Surrogate-model predictions

With estimated r²SCAN+rVV10, we obtain for ZnO(11-20) on top of BaO2(001) a work of separation of 1.33 J/m².